compound & space group & method & vibrational free energy (200 K) [meV/atom] \\
\hline
MnGd4OS6 & P63mc & ML-r²SCAN & 11.8 \\